formula  theory  electron injection barrier [eV]
W(110) on a MgAl2O4(001) substrate  ML-r2SCAN+rVV10 with HSE06 band edges  3.1
Ir(111) on a GaN(11−20) substrate  ML-r2SCAN+rVV10 with HSE06 band edges  1.5
Pt(001) on a SrMoO4(112) substrate  ML-r2SCAN+rVV10 with HSE06 band edges  1.8
Bi(0001) on a tetragonal zirconia-type ZrO2(001) substrate  ML-r2SCAN+rVV10 with HSE06 band edges  1.3
CuAu(101) on a MgWO4(010) substrate  ML-r2SCAN+rVV10 with HSE06 band edges  1.2
Ir(001) on a SrMoO4(001) substrate  ML-r2SCAN+rVV10 with HSE06 band edges  1.4
Ga(010) on a LaAlO3(10−10) substrate  ML-r2SCAN+rVV10 with HSE06 band edges  1.7
K(110) on a Ca-terminated CaSnO3(010) substrate  ML-r2SCAN+rVV10 with HSE06 band edges  0.1
Pd(111) on CaZrO3(001) (orthorhombic perovskite structure)  ML-r2SCAN+rVV10 with HSE06 band edges  2.5
Sb(0001) on C(110) (diamond structure)  ML-r2SCAN+rVV10 with HSE06 band edges  4.0
CoAl(110) on a ZnO(11−20) substrate  ML-r2SCAN+rVV10 with HSE06 band edges  -0.1
Mo(110) on a ZnF2(100) substrate  ML-r2SCAN+rVV10 with HSE06 band edges  1.5
NiAl(110) on a Li3PO4(110) substrate  ML-r2SCAN+rVV10 with HSE06 band edges  4.5
Rh(001) on an Y2SiO5(−111) substrate  ML-r2SCAN+rVV10 with HSE06 band edges  3.4
Au(111) on a ScPO4(100) substrate  ML-r2SCAN+rVV10 with HSE06 band edges  2.6
Pt(111) on a LiYF4(101) substrate  ML-r2SCAN+rVV10 with HSE06 band edges  5.4
Pt(001) on SnO2(101) (rutile structure)  ML-r2SCAN+rVV10 with HSE06 band edges  0.4
TiAl(101) on a GaPO4(01−12) substrate  ML-r2SCAN+rVV10 with HSE06 band edges  2.1
Mg(0001) on YTaO4(−111) (M′-fergusonite structure)  ML-r2SCAN+rVV10 with HSE06 band edges  0.9
Fe(110) on a B2O3(01−11) substrate  ML-r2SCAN+rVV10 with HSE06 band edges  3.3
Cu3Au(111) on ThO2(110) (fluorite structure)  ML-r2SCAN+rVV10 with HSE06 band edges  3.5
Fe(110) on a CaWO4(112) substrate  ML-r2SCAN+rVV10 with HSE06 band edges  1.2
Fe(110) on a V2O5(001) substrate  ML-r2SCAN+rVV10 with HSE06 band edges  0.4
Ir(001) on an InTaO4(010) substrate  ML-r2SCAN+rVV10 with HSE06 band edges  2.0